ML estimates for real and hypothetical materials (not first-principles results)

| Crystal | Symmetry | System | Functional | Adsorption energy of H by HSE06+D4 [eV] |
|---|---|---|---|---|
| YMnNiGe2 | I-4m2 | (001) surface | an ML model of the study of adsorption in HSE06+D4 (starting from r2SCAN's structures) | -0.43 |